# ML estimates for known or invented materials (not first-principles results)

[ML-r2SCAN+U] triclinic Y8ScAl7O24 [P-1, no. 2], neutral O vacancy defect (Vac_O), under oxygen-rich conditions: E_f = 7.0 eV
[ML-HSE] amorphous Sb57Ta25Al18 oxide (remark: a learned potential made the glass): predicted E_g (with band tails) = 4.0 eV
[ML-r²SCAN] Sc5Ti4Ge6 [I4/mcm], (101) surface: E_vac − E_F = 3.7 eV
[ML-PBEsol + SOC] trigonal Ba5Ga5Y [P-31m, no. 162]: resistivity ρ at 300 K = 134 μΩ-cm
[ML-r²SCAN] orthorhombic Lu2ZnSe4(201) [Pnma, no. 62]: specific surface energy = 0.6 J m⁻²
[ML-r2SCAN+rVV10] GaNH3F3 bilayer (remark: this method failed a lab check): W_sep = 0.54 J m⁻²
[ML-r²SCAN] amorphous Fe65B22Mg13 (remark: a learned potential made the glass; the modulus is about 15% above a fully relaxed glass's): Young's modulus = 144 GPa
[ML-r²SCAN] amorphous Ge59Al24Ta17 oxide (remark: a learned potential made the glass): predicted E_g (with band tails) = 3.7 eV
[an ML model of a learned potential] amorphous Si4Sb23Te9Se64: density = 4.9 g/cm3
[ML-HSE] TmBi2O4I [P4/mmm]: high-frequency dielectric constant ε_∞ = 5.7
[ML-r²SCAN] monoclinic ordered SrNiGa0.5Al0.5 [Pm, no. 6]: predicted energy band gap = 0.0 eV
[ML-r2SCAN with HSE06's shift] amorphous As19Te69Se12 (remark: a learned potential made the glass; this method failed a lab check): predicted optical gap E_opt from Tauc extrapolation = 0.6 eV